Calculated results with some random noise added

[approximate HSE06] Si-I, Au_Si substitutional defect in the first coordination shell of P on the Si sublattice: binding energy (positive if they attract) (between neutral defects) = 1.25 eV
[approximate HSE06] bixbyite In2O3, Mg_In-Ti_In pair: binding energy (attraction positive) for Mg_In(0) + Ti_In(+1) → Mg_In–Ti_In(+1) = 0.16 eV
[approximate HSE06] bixbyite Y2O3, nearest-neighbour configuration of an interstitial O atom and one Hf atom in place of a host Y atom: fixed-charge binding energy (q = +1) = -0.03 eV
[approximate HSE06] alpha-Al2O3, C on O's site next to interstitial H: defect-pair binding energy for C_O(0) + H_i(+1) → C_O–H_i(+1) = 1.69 eV
[approximate HSE06] HfZrO4 (Pc), aluminum on the zirconium site paired with an Al_Zr substitution, an ordered alloy: binding energy (positive if they attract) (Fermi level at mid-gap) = -0.13 eV
[approximate HSE06] α-quartz SiO2, F_O-V_O pair (remark: F_O–v_O(+3) may not be converged): binding energy (attraction positive) for F_O(+1) + v_O(+2) → F_O–v_O(+3) = -0.91 eV
[approximate HSE06] C (Fd-3m), Ge on C's site next to Sn on C's site (remark: Ge_C–Sn_C(0) may not be converged): binding energy (positive if they attract) (Ge_C(0) + Sn_C(0) → Ge_C–Sn_C(0)) = -3.64 eV
[approximate HSE06] wurtzite GaN, complex of scandium at a gallium site and silicon on the gallium site: binding energy (positive if they attract) (Fermi level at mid-gap) = -0.18 eV
[approximate HSE06] cubic ZnSe, single Se vacancy with one H atom in an interstitial position as its nearest neighbour: binding energy (Fermi level at the valence band's top) = -0.53 eV
[approximate HSE06] monoclinic HfO2, one Ti atom in place of a host Hf atom paired with Y at a site normally held by Hf at nearest-neighbour distance: reaction energy gain for Ti_Hf(0) + Y_Hf(-1) → Ti_Hf–Y_Hf(-1) = 0.04 eV
[approximate HSE06] rutile TiO2, empty O lattice site as a nearest neighbour of a single O vacancy (remark: sensitive to the host's soft mode): binding energy (positive if they attract) (v_O(0) + v_O(0) → v_O–v_O(0)) = 0.21 eV
[approximate HSE06] diamond-cubic Ge (Fd-3m), extra, interstitial O atom beside the Ge vacancy: binding energy (positive if they attract) (between neutral defects) = 1.42 eV
[approximate HSE06] β-Ga2O3, Sn on Ga's site next to Zr on Ga's site: binding energy for all-neutral constituents = -0.01 eV
[approximate HSE06] hexagonal La2O3, nearest-neighbor pair of a La vacancy and substitutional Sr on the La sublattice: pair binding energy at total charge -4 = -0.27 eV
[approximate HSE06] rhombohedral LaAlO3, Sr_La-V_Al pair (remark: the host may rearrange around Sr_La–v_Al(0)): binding energy, neutral complex from neutral partners = 1.59 eV
[approximate HSE06] 2H-AlN, 1NN complex of the H_i defect with the Mg-on-Al substitution: binding energy for E_F pinned at the valence band's top = 0.31 eV
[approximate HSE06] InGaZnO4 (P2/m), complex of aluminum substituting for gallium and an extra, interstitial oxygen atom, an ordered alloy: binding energy (positive if they attract) (Al_Ga(0) + O_i(+1) + h⁺ → Al_Ga–O_i(+2)) = 1.05 eV
[approximate HSE06] ZB InP, P on the In sublattice with Zn occupying one In site as its nearest neighbour: association energy for P_In(0) + Zn_In(-1) → P_In–Zn_In(-1) = 0.08 eV
[approximate HSE06] wurtzite ZnO (P63mc), complex of the V_Zn defect and the Cl-on-O substitution at nearest-neighbour separation: fixed-charge binding energy for Cl_O(+1) + v_Zn(0) → Cl_O–v_Zn(+1) = 1.44 eV
[approximate HSE06] rutile SnO2 (P42/mnm), In on Sn's site next to a vacancy of O: binding energy with the Fermi level at mid-gap = 1.13 eV
[approximate HSE06] 4H-SiC, P atom occupying a Si site next to an extra, interstitial C atom: binding energy for E_F pinned at the valence band's top = -1.21 eV
[approximate HSE06] monoclinic ZrO2 (P21/c), Al on Zr's site next to Y on Zr's site (remark: the host may rearrange around Al_Zr–Y_Zr(0); the host may rearrange around Al_Zr(+1)): binding energy for Al_Zr(+1) + Y_Zr(-1) → Al_Zr–Y_Zr(0) = 1.45 eV
[approximate HSE06] bulk hexagonal BN, complex of a C_B substitution and an O_N substitution: binding energy of the neutral pair = 1.78 eV
[approximate HSE06] β-Si3N4, P-on-Si substitution as a nearest neighbour of O on the N sublattice (remark: some electrons of O_N–P_Si(-4) may be the host's own; O_N–P_Si(-4) may not be converged; the host may rearrange around O_N(-1); some electrons of P_Si(-3) may be the host's own): energy lowering upon pairing, O_N(-1) + P_Si(-3) → O_N–P_Si(-4) = 1.3 eV
[approximate HSE06] tetragonal SrTiO3 (I4/mcm), F_O-F_O complex (remark: sensitive to the host's soft mode; the perfect host can distort, which the reference lacks): binding energy of the complex formed via F_O(+1) + F_O(+1) → F_O–F_O(+2) = -0.01 eV
[approximate HSE06] zinc-blende SiGe (F-43m), nearest-neighbour configuration of one Sb atom in place of a host Si atom and a vacancy on the Ge sublattice, an ordered alloy (remark: Sb_Si–v_Ge(0) can rearrange into a lower defect; Sb_Si–v_Ge can rearrange into a lower defect; v_Ge(-1) can rearrange into a lower defect): binding energy of the complex formed via Sb_Si(+1) + v_Ge(-1) → Sb_Si–v_Ge(0) = 1.16 eV
[approximate HSE06] zinc-blende BAs, nearest-neighbour configuration of an interstitial H atom and the H_i defect: neutral-state association energy = 1.83 eV
[approximate HSE06] hafnon, HfSiO4, Ti on Hf's site next to interstitial H: binding energy of the -2 complex = -0.04 eV
[approximate HSE06] sinoite (Si2N2O), Al substituting for Si in the first coordination shell of the V_N defect (remark: Al_Si–v_N can rearrange into a lower defect; v_N can rearrange into a lower defect): stabilization energy of the pair in Al_Si(-1) + v_N(+1) → Al_Si–v_N(0) = 1.89 eV
[approximate HSE06] zinc-blende GaSb, nearest-neighbour pair of the Te_Sb substitutional defect and a vacant Sb site (remark: Te_Sb–v_Sb(0) can rearrange into a lower defect; the host may rearrange around Te_Sb–v_Sb(0); Te_Sb–v_Sb can rearrange into a lower defect; v_Sb can rearrange into a lower defect): complex binding energy with E_F at mid-gap = 1.02 eV
[approximate HSE06] CaF2 (Fm-3m), one Y atom in place of a host Ca atom immediately neighbouring an empty F lattice site: energy gain upon Y_Ca(+1) + v_F(-1) → Y_Ca–v_F(0) = 0.82 eV
[approximate HSE06] rutile GeO2, H_i defect and interstitial H side by side: binding energy with the Fermi level at mid-gap = -0.05 eV